Values estimated by a neural network for known or invented materials.

We ran ML-r²SCAN+U on monoclinic LaMnAl$_{11}$O$_{19}$ (No. 13) and found that its electron effective mass m* is 0.69 mₑ. When amorphous Sc$_{0.59}$Ga$_{0.41}$O$_{x}$N$_{y}$ (N/(N+O) = 0.29) is calculated with an ML model of a learned potential, the dens. is 4.16 g/cm³. We ran ML-r²SCAN+rVV10, quasi-harmonic to first order on triclinic GeMoSe$_{5}$ (No. 1) and found that its average linear CTE at 300 K (r2SCAN) is 11.1 ×10⁻⁶ K⁻¹. When amorphous Si$_{0.7}$In$_{0.17}$Zr$_{0.13}$O$_{1.915}$ is calculated with ML-DFT-r2SCAN (remark: a learned potential made the glass), the static relative permittivity is 6.57. We ran ML-r²SCAN+rVV10 on amorphous Ta$_{0.44}$Al$_{0.37}$Ge$_{0.12}$In$_{0.07}$O$_{2}$ (remark: a learned potential made the glass) and found that its modulus of elasticity in tension is 103 GPa. We ran ML-r²SCAN+rVV10 on orthorhombic Cs$_{7}$AgP$_{8}$Se$_{24}$ (No. 19) and found that its shear modulus of elasticity is 6.5 GPa. We ran an ML model of the study of adsorption in HSE06 (starting from r²SCAN's structures) on a (120)-oriented triclinic Y$_{13}$NpGe$_{7}$Se$_{7}$ surface (No. 2) and found that its O adsorption energy (HSE06) is -1.09 eV. We ran ML-r²SCAN+rVV10 with HSE06 band edges on the $\mathrm{Te_{S}}$ defect in orthorhombic Ge$_{7}$S$_{8}$ (No. 44) (remark: further charges may be stable) and found that its charge-state transition level (0/−1) referenced to the VBM is 1.31 eV. When a (100)-oriented monoclinic BaHI$_{3}$O$_{9}$ surface (No. 14) is calculated with ML-DFT-r2SCAN, the specific surface energy is 0.31 J/m². When the $\mathrm{C_{O}}$ defect in cubic Cu$_{2}$ZnO$_{3}$ (No. 220) is calculated with ML-DFT-HSE06 (remark: further charges may be stable), the charge-state transition level (0/−1) referenced to the VBM is 1.75 eV. When the arsenic–magnesium anti-site defect pair in orthorhombic MgAs (No. 61) (charge: 0) is calculated with ML-DFT-r2SCAN, the formation energy of a pair of neighbouring anti-site defects is 3.18 eV. We ran ML-DFT-r2SCAN on the $\mathrm{v_{Bi}}^{0}$ defect in orthorhombic Bi$_{3}$V$_{2}$RhAs$_{3}$ (No. 63) (Bi-rich) and found that its formation enthalpy is 0.91 eV. We ran ML-DFT-r2SCAN on tetragonal Pb$_{2}$Al$_{3}$Pd$_{2}$Fe$_{3}$O$_{5}$ (No. 99) and found that its shear modulus of elasticity is 40.9 GPa. When the (001) surface of In2SnSe4 (P-42m) is calculated with ML-r²SCAN+rVV10, the ionisation energy is 5.17 eV. When Ca3LaHfTaO9 (P21/c) is calculated with ML-DFT-r2SCAN, the hole effective mass m$_{h}$* is 4.6 mₑ. When rhombohedral ScSn$_{2}$TaO$_{6}$ (No. 146) is calculated with ML-DFT-r2SCAN, the formation enthalpy is -2.55 eV per atom. We ran ML-RPBE on the (10-10) surface of YCu3Ru8Rh4Pb2 (P-6m2) and found that its RPBE-calculated hydrogen adsorption energy ΔE_H* is -0.50 eV. When cobalt aluminide (110)/Mg-terminated cubic perovskite-type potassium magnesium fluoride (001) is calculated with ML-r²SCAN+rVV10 with HSE06 band edges, the n-type SBH is 4.51 eV. We ran ML-r²SCAN with HSE06's shift on amorphous Sb63S27Te10 (remark: a learned potential made the glass; this method failed a lab check) and found that its predicted optical band gap (Tauc) is 0.46 eV. When Gd2Mg3Nb4Se6O27 (R-3) (at 300 K) is calculated with ML-DFT-r2SCAN, the lattice thermal conductivity κ$_{pure}$ of isotopically pure material is 1.66 W/(m K). When the (110) surface of Pb3SiS4 (Cmme) is calculated with an ML model of the study of adsorption in HSE06+D4 (starting from r²SCAN+rVV10's structures), the E$_{ads}$(O) from HSE06+D4 is 1.17 eV. When a (110)-oriented monoclinic As$_{2}$TeS$_{2}$ surface (No. 5) is calculated with ML-DFT-r2SCAN, the ionisation energy is 5.51 eV. We ran ML-r²SCAN+rVV10 on triclinic BaH$_{6}$C$_{2}$N$_{2}$Cl$_{2}$O$_{5}$ (No. 2) and found that its hole effective mass m$_{h}$* is 7.4 mₑ. We ran ML-DFT-r2SCAN on amorphous SiO$_{2}$/HfO$_{2}$ with a mixed-oxide dipole layer (50% Li, 50% Sn) (remark: a learned potential made the glass; this method failed a lab check; the HfO2 is largely crystalline) and found that its ΔV$_{th}$ is -0.470 V.